Learned estimates of DFT results

[ML-r²SCAN] Pb7Mn2Si6O21 in R-3: formation energy from the elements = -2.27 eV/atom
[ML-r2SCAN+rVV10] rhombohedral Ta2MoAsS5 in No. 160: incompressibility = 56 GPa
[ML-r²SCAN] tetragonal Nb2Ni9Cu in No. 123: formation energy from the elements = -0.17 eV/atom
[ML-r2SCAN+D4] orthorhombic Nd2Al2Zn3Cd2O11 in No. 74: incompressibility = 161 GPa
[ML-r²SCAN] Rh2RuCo3 in R-3m, (10-10) surface: work function φ = 4.71 eV
[ML-HSE06+SOC] interface of ZnxCd1−xTe (x = 0.3125) with Hg0.125Cd0.875Se0.0625Te0.9375, pseudomorphic on Cd0.5625Mg0.4375Te(001) (remark: this method failed a lab check): valence band offset ΔEv (positive if lower in Hg0.125Cd0.875Se0.0625Te0.9375) = -0.01 eV
[ML-r2SCAN+rVV10] orthorhombic Zn3PtO5 in No. 31: modulus of elasticity in shear = 51 GPa
[ML-DD-RSH-CAM] hexagonal boron triiodide in No. 176, native B interstitial (remark: further charges may be stable): ε(1+/0) − Ev = 2.37 eV
[ML-r2SCAN+rVV10] monoclinic HfSi2S6 in No. 15: formation energy from the elements = -1.02 eV/atom
[ML-r2SCAN+rVV10] amorphous Ta56La22Y13Si9 oxide (remark: a learned potential made the glass): density ρ = 6.89 g/cm³
[ML-HSE06+SOC] interface of ZnS1−xTex (x = 0.6875) with GaP, pseudomorphic on GaAs(001) (remark: this method failed a lab check): valence band offset ΔEv (positive if lower in GaP) = 0.28 eV
[ML-r²SCAN] orthorhombic BBO in No. 41, (100) facet, from the bulk band edges: IP = 5.81 eV
[ML-r2SCAN+rVV10] CuPd(110) coating on LaAlO3(10−14) (remark: this method failed a lab check): work of separation (WoS) = 1.38 J/m²
[ML-r2SCAN+rVV10 with HSE06 band edges] tetragonal Pt2Si(100)/orthorhombic LaGaO3(110) stack (remark: this method failed a lab check): n-SBH = 2.40 eV
[ML-HSE] triclinic YLu2PS6 in No. 2: estimated band-gap energy = 2.41 eV
[ML-r2SCAN+U] monoclinic NiSn3(PO4)4 in No. 6: modulus of elasticity in shear = 37.1 GPa